Provenance: each value below was estimated by a machine-learned model emulating the named method, and none was calculated or measured. Some random noise has been added.

For a system consisting of a vacancy whose nearest neighbours include one In and two Sn in germanium, the ML-predicted HSE06 overall cluster binding energy (all species neutral, positive when more stable than the fully separated parts) is about 2.55 eV.
Estimated attachment energy (one extra neutral interstitial joining a neutral cluster, positive if bound) for Al at an interstitial site trapped by a single Ga2V defect in Si (ML-predicted HSE06): 4.4 eV.
The table lists the ML-predicted HSE06 binding energy (separated minus paired, all defects neutral) for H occupying one Si site and Zr occupying one Si site on neighbouring sites in SiGe as 2.2 eV.
With ML-predicted HSE06, the binding energy (drop in energy from two distant neutral defects to one neutral pair) for the S_i defect immediately neighbouring a single Hf interstitial in germanium is 1.3 eV.
Q: What is the ML-predicted HSE06 pair binding energy (neutral charge states, negative if unbound) for the Li interstitial and Mn at a site normally held by Ge side by side in SiGe, ordered as zinc blende (the real alloy is random)? A: 1.5 eV.
For a system consisting of the defect in Si (Fd-3m) made by adding an extra Mo atom between lattice sites to a vacancy with three B on neighbouring lattice sites (remark: all defects neutral), the ML-predicted HSE06 incremental interstitial binding energy is 3.4 eV.
Result for a single Cr interstitial trapped by the vacancy-centred P3V cluster in Ge (Fd-3m) (remark: all defects neutral), ML-predicted HSE06 level, incremental interstitial binding energy: 3.8 eV.
In ML-predicted HSE06, the neutral-interstitial binding energy associated with the In2V cluster in silicon after capturing a single O interstitial is 2.40 eV.
Note on a vacancy whose nearest neighbours include three In and one Se in Ge: total neutral-cluster binding energy with ML-predicted HSE06 is about 5.0 eV.
For the Al-on-Ge substitution and a single Cd atom replacing Ge on neighbouring sites in Ge (Fd-3m), ML-predicted HSE06 gives the binding energy (separated minus paired, all defects neutral) as 0.3 eV.
As for a complex of the Fe_i defect and a single Al atom replacing Si at nearest-neighbour separation in SiGe, the binding energy (neutral pair relative to its separate neutral parts, positive if bound) with ML-predicted HSE06 comes out at 1.0 eV.
Note on germanium containing the Ta interstitial attached to a single S2V defect: attachment energy (one extra neutral interstitial joining a neutral cluster, positive if bound) with ML-predicted HSE06 is 2.9 eV.
The ML-predicted HSE06 functional places the neutral binding energy (referenced to the two isolated neutral defects, positive if pairing is favoured) for Ta substituting for Ge directly beside one Na atom in place of a host Ge atom in SiGe, ordered as zinc blende (the real alloy is random) at about 1.72 eV.
For reference, the ML-predicted HSE06 pair binding strength (energy by which the neutral pair lies below its separate neutral constituents) for a single As atom replacing Si and Cu occupying one Si site side by side in SiGe is about 1.4 eV.
The value we adopt for the ML-predicted HSE06 association energy (energy released on pairing, with all species neutral) of the nearest-neighbour pair of interstitial Ni and O at an interstitial site in SiGe (F-43m) is 0.63 eV.
Density functional theory with ML-predicted HSE06 puts the binding energy for the first-neighbour pair formed by an interstitial Cl atom and interstitial Cl in Ge (remark: all defects neutral) at -0.10 eV.
In this work, the association energy (energy released on pairing, with all species neutral) for the nearest-neighbour configuration of one Mo atom in place of a host Si atom and Ge substituting for Si in silicon at the ML-predicted HSE06 level is 0.0 eV.
For the pair binding energy for the H interstitial and a single Zn interstitial side by side in silicon (remark: all defects neutral), the ML-predicted HSE06 value is about 1.1 eV.
